ML-r2SCAN+rVV10 predicts that amorphous Ge19Ga47In30S4 (remark: a learned potential made the glass) has a formation energy of 0.08 eV/atom.
ML-DFT-r2SCAN predicts that amorphous Ni75Si9Zr16 (remark: a learned potential made the glass) has a formation energy of -0.31 eV/atom.
ML-r2SCAN+rVV10 predicts that amorphous Al66Hf29Sr5 oxynitride with 80% N (remark: a learned potential made the glass) has a formation energy of -1.81 eV/atom.
ML-DFT-r2SCAN predicts that amorphous Co77P16Mo4Sr3 (remark: a learned potential made the glass) has a formation energy of -0.06 eV/atom.
ML-r2SCAN+rVV10 gives ZnGeInOx glass (Zn:Ge:In = 61:27:12) (remark: a learned potential made the glass) a formation energy of -1.66 eV/atom.
ML-r2SCAN+rVV10 predicts that ZrHfZnNbOx glass (Zr:Hf:Zn:Nb = 43:29:20:8) (remark: a learned potential made the glass) has a formation energy of -3.31 eV/atom.
ML-DFT-r2SCAN predicts that non-crystalline Fe–Ti–Si–B (62 at.% Fe, 5 at.% Ti, 5 at.% Si and 28 at.% B) (remark: a learned potential made the glass) has a formation energy of -0.07 eV/atom.
ML-r2SCAN+rVV10 predicts that amorphous Bi63Ta37 oxide (remark: a learned potential made the glass) has a formation energy of -2.13 eV/atom.